Values estimated by a neural network for real and hypothetical materials (not simulated directly):

ML-r2SCAN gives Lu2SiO5 [P21/c] a me* of 0.48 m₀.
ML-r2SCAN gives SnPb3I8O24 [P-4] a me* of 1.91 m₀.
ML-r2SCAN predicts that LiInAs2O7 [P2_1] has a me* of 0.44 m₀.
ML-r2SCAN+rVV10 predicts that C10H8BrNO2 [P-1] has a me* of 6.3 m₀.
ML-r2SCAN gives TmCrO4Cl [C2/m] a me* of 2.15 m₀.
ML-r2SCAN+rVV10 predicts that Cs3In3SnHg3Br22 [P2] has a me* of 0.63 m₀.
ML-r2SCAN+U gives CaCu3Ga2Sb2O12 [Pn-3] a me* of 11.0 m₀.
ML-r2SCAN predicts that Ca4Zn5P3N3 [P4/mbm] has a me* of 0.43 m₀.
ML-r2SCAN predicts that Cs4K2Zn2O5 [C2/m] has a me* of 0.42 m₀.
ML-r2SCAN+U+rVV10 predicts that BaMgWF7 [P2_1/c] has a me* of 0.54 m₀.
ML-r2SCAN predicts that LaRhO3 [Pnma] has a me* of 2.19 m₀.
ML-r2SCAN+rVV10 predicts that Rb3Sc3USe8 [R-3m] has a me* of 4.2 m₀.
ML-r2SCAN+rVV10 predicts that C10H10O2 [P-1] has a me* of 4.1 m₀.
ML-r2SCAN+U predicts that Li4Ni3Ti3Sb2O16 [C2/m] has a me* of 1.42 m₀.
ML-r2SCAN+rVV10 predicts that AsNH3F5 [P2_1/c] has a me* of 0.82 m₀.
ML-r2SCAN+U+rVV10 gives KGaUBr6 [P-31c] a me* of 31 m₀.